ML-r2SCAN+rVV10 predicts that amorphous Si60C30H10 at 2.535 g/cm³ (remark: a learned potential made the glass) has a formation energy E_f of 0.2 eV per atom.

ML-HSE06 hybrid DFT gives TiZn3O5 (#165) a formation energy of -2.0 eV per atom.

ML-HSE06 hybrid DFT predicts that non-crystalline La–Si–O–N (24.8 at.% La, 13.9 at.% Si, 54 at.% O and 7.4 at.% N) (remark: a learned potential made the glass) has an estimated Eg including tail states of 4.5 eV.

ML-r2SCAN+rVV10 gives a film of Pd4Se(100) [P-42_1c] on TiSi2(021) [Cmcm], lattice match 3 (remark: this method failed a lab check) a work of separation of 4.3 J m⁻².

ML-HSE06 hybrid DFT gives Au on the Al site in Au6Al2MgSrS9 (#156) (remark: further charges may be stable) a (+1/0) charge transition level above the VBM of 0.1 eV.

ML-r2SCAN meta-GGA gives a Fe3Ca/amorphous Al2O3 stack (remark: a learned potential made the glass) an unrelaxed work of separation of 2.2 J m⁻².

ML-r2SCAN meta-GGA predicts that Au4AgBa5 (#123) has a rigidity modulus of 15 GPa.

ML-r2SCAN meta-GGA gives Sn2Ti5Gd3CaN7 (#12) an intrinsic resistivity at 300 K of 50 micro-ohm cm.

ML-r2SCAN meta-GGA predicts that non-crystalline Hf31.1Si1.67Al0.67O66.56 (remark: a learned potential made the glass) has a low-frequency dielectric constant of 18.

ML-DFT (PBEsol) gives CrBi (I4/mmm) a bulk modulus B of 51 GPa.

ML-r2SCAN meta-GGA predicts that Ge8Bi7SbSe16I8 (#7) has a rigidity modulus of 9 GPa.

ML-r2SCAN meta-GGA predicts that La2ZnCuN (Immm) has a formation energy of -0.7 eV per atom.